# Values estimated by a neural network for possibly hypothetical materials

We ran ML-r2SCAN+rVV10 on amorphous Te-As-Sb (24 at.% As and 12 at.% Sb, balance Te) (remark: a learned potential made the glass) and found that its ρ is 5.62 g/cm3.

When amorphous tin silicon yttrium oxide (Sn0.76Si0.12Y0.12O1.94) is calculated with ML-r2SCAN+rVV10 (remark: a learned potential made the glass), the ρ is 5.95 g/cm3.

We ran ML-r2SCAN+rVV10 on amorphous titanium indium germanium oxide (In/(Ti+In+Ge) = 0.31, Ge/(Ti+In+Ge) = 0.26) (remark: a learned potential made the glass) and found that its ρ is 4.95 g/cm3.

We ran ML-r2SCAN+rVV10 on amorphous Ga23Sb13Te64 (remark: a learned potential made the glass) and found that its ρ is 5.53 g/cm3.

When Nb-Ti glass (11 at.% Ti, balance Nb) is calculated with ML-r²SCAN (remark: a learned potential made the glass), the ρ is 7.88 g/cm3.

We ran ML-r2SCAN+rVV10 on amorphous titanium potassium oxide (Ti0.83K0.17O1.745) (remark: a learned potential made the glass) and found that its ρ is 3.71 g/cm3.

We ran ML-r2SCAN+rVV10 on amorphous Pb49Mo38Si13 oxynitride with 32% N (remark: a learned potential made the glass) and found that its ρ is 6.60 g/cm3.

We ran ML-r2SCAN+rVV10 on amorphous Hf-Se-Si (40 at.% Se and 14 at.% Si, balance Hf) (remark: a learned potential made the glass) and found that its ρ is 9.52 g/cm3.

When amorphous PTiON (25.2 at.% P, 9.3 at.% Ti, 32.7 at.% O and 32.7 at.% N) is calculated with ML-r2SCAN+rVV10 (remark: a learned potential made the glass), the ρ is 3.12 g/cm3.

When amorphous Zn61B35Ti4 oxide is calculated with ML-r2SCAN+rVV10 (remark: a learned potential made the glass), the ρ is 4.34 g/cm3.

When amorphous Te-Pb-Sb (31 at.% Pb and 24 at.% Sb, balance Te) is calculated with ML-r2SCAN+rVV10 (remark: a learned potential made the glass), the ρ is 6.72 g/cm3.

When amorphous AlYSiON (26.4 at.% Al, 12.3 at.% Y, 3.8 at.% Si, 40.8 at.% O and 16.7 at.% N) is calculated with ML-r2SCAN+rVV10 (remark: a learned potential made the glass), the ρ is 3.78 g/cm3.

We ran ML-r2SCAN+rVV10 on amorphous Te-Ag-Ge-S (25 at.% Ag, 16 at.% Ge and 7 at.% S, balance Te) (remark: a learned potential made the glass) and found that its ρ is 6.32 g/cm3.

When amorphous Ni53Na23Sc20Zn4 oxide is calculated with ML-r2SCAN+rVV10 (remark: a learned potential made the glass), the ρ is 4.44 g/cm3.

When Fe-Ti-Si-Zr glass (22 at.% Ti, 8 at.% Si and 7 at.% Zr, balance Fe) is calculated with ML-r²SCAN (remark: a learned potential made the glass), the ρ is 6.59 g/cm3.

When amorphous Ni53Ti43Y4 oxide is calculated with ML-r2SCAN+rVV10 (remark: a learned potential made the glass), the ρ is 4.77 g/cm3.